Estimates, from a fitted model

The material of interest, Ca$_{3}$MnSrO$_{6}$, has an ML-estimated atomic volume of 12.84 Å³.
The reference value for the ML-estimated volume per atom of NbCuS3 is 19.82 Å³.
The ML-estimated volume per atom characteristic of ScF$_{6}$C$_{6}$Se$_{2}$N$_{2}$Cl$_{2}$ is 17.5 Å³.
yeah Sr4MnGa2S6F4 has an ML-estimated average volume per atom of 18.1 Å³
The ML-estimated average volume per atom associated with Ho2Si0.99C0.01SO4 is 14.13 Å³.